Estimated by a model fitted to DFT

According to estimated r2SCAN, Pd interstitial carrying total charge +3 in quartz-type GeO2 has an activation energy for migration of 0.72 eV.